Machine-learning estimates for real and hypothetical materials (not first-principles results)

Within ML-r²SCAN, the interface between LuB2 and AlGaN2(000-1) is found to have an interface energy of -0.06 J/m².
a-Sr0.48Si0.47Ti0.05O0.891N0.419 was studied in ML-r²SCAN (remark: a learned potential made the glass), where its formation energy equals -2.54 eV/atom.
Within ML-r²SCAN, Cr2MnSe3S in Cm is found to have a bulk modulus of 67 GPa.
the InAsSb (Sb fraction 0.0625)/GaPSb (Sb fraction 0.875) heterojunction, coherently strained to (001)-oriented GaSb was studied in ML-HSE06 + SOC (remark: this method failed a lab check), where its hole barrier from the first layer into the second equals -0.46 eV.
Within ML-r2SCAN with HSE06 band edges, ScIn3 on O-terminated diamond(111) (remark: this method failed a lab check) is found to have an electron barrier of 4.14 eV.
Within ML-r2SCAN+rVV10 with HSE06 band edges, cubic ZrO2(110) grown on cubic SrTiO3(110) is found to have a valence offset (film less substrate) of -0.04 eV.
Within ML-r2SCAN+rVV10, amorphous Hf61In22Zn10Sn7 oxide (remark: a learned potential made the glass) is found to have a density of 8.44 g/cm³.
Within ML-HSE06 + SOC, In0.5625Al0.4375As/Si on Si0.75Ge0.25(001) (remark: this method failed a lab check) is found to have an electron barrier from the first layer into the second of -0.36 eV.